# Neural-network predictions for real and hypothetical materials

formula	theory	remark	Young's modulus E [GPa]
Zr₂₄.₅Ca₁₃.₂O₆₂.₃ glass	ML-r2SCAN+rVV10	a learned potential made the glass	111
amorphous W85Lu15 oxide	ML-r2SCAN+rVV10	a learned potential made the glass	39
amorphous In50Ga27Zn23 oxide	ML-r2SCAN+rVV10	a learned potential made the glass	106
amorphous Ta75Al19Ti6 oxide	ML-r2SCAN+rVV10	a learned potential made the glass	95
Al₂₇.₃Zr₁₁.₇O₅₄.₃N₆.₇ glass	ML-r2SCAN+rVV10	a learned potential made the glass	154
Si₂₄.₁Ca₆.₉B₅.₅O₆₃.₄ glass	ML-r2SCAN+rVV10	a learned potential made the glass	59
glassy cobalt-silicon-boron (79 at.% Co, 9 at.% Si and 12 at.% B)	ML-r2SCAN	a learned potential made the glass; the modulus is about 15% above a fully relaxed glass's	169
arsenic-antimony-selenium glass (12 at.% As, 45 at.% Sb and 43 at.% Se)	ML-r2SCAN+rVV10	a learned potential made the glass	23